Approximate values from a learned model for possibly hypothetical materials:

We ran ML-r2SCAN+U on La2SeO5 in C2/c (remark: without LO-TO splitting) and found that its highest Γ-point phonon frequency is 776 cm⁻¹. When Al6Ga4Ni5S20 in Imma is calculated with ML-DFT-r2SCAN (remark: without LO-TO splitting), the highest Γ-point phonon frequency is 463 cm⁻¹. When VAlO4 in P-1 is calculated with ML-r2SCAN+rVV10 (remark: without LO-TO splitting), the highest Γ-point phonon frequency is 1023 cm⁻¹. When CdBeS2 in P-4m2 is calculated with ML-DFT-r2SCAN (remark: without LO-TO splitting), the highest Γ-point phonon frequency is 520 cm⁻¹. We ran ML-DFT-r2SCAN on Ca3Cu3(PO4)4 in P21/c (remark: without LO-TO splitting) and found that its highest Γ-point phonon frequency is 1164 cm⁻¹. When MgSO4 in F-43m is calculated with ML-DFT-r2SCAN (remark: without LO-TO splitting), the highest Γ-point phonon frequency is 1197 cm⁻¹. When Sr2Sc2O5 in Cmce is calculated with ML-DFT-r2SCAN (remark: without LO-TO splitting), the highest Γ-point phonon frequency is 691 cm⁻¹. When MnRhC2Se4N4 in Immm is calculated with ML-r2SCAN+rVV10 (remark: without LO-TO splitting), the highest Γ-point phonon frequency is 2197 cm⁻¹. When N24H20PRb in I-42m is calculated with ML-r2SCAN+rVV10 (remark: without LO-TO splitting), the highest Γ-point phonon frequency is 3738 cm⁻¹. We ran ML-DFT-r2SCAN on Fr2TlF3 in Cmcm (remark: without LO-TO splitting) and found that its highest Γ-point phonon frequency is 298 cm⁻¹. We ran ML-DFT-r2SCAN on CrPdAs in R3m (remark: without LO-TO splitting) and found that its highest Γ-point phonon frequency is 250 cm⁻¹. When AgTbPt2O6 in Cmmm is calculated with ML-DFT-r2SCAN (remark: without LO-TO splitting), the highest Γ-point phonon frequency is 681 cm⁻¹.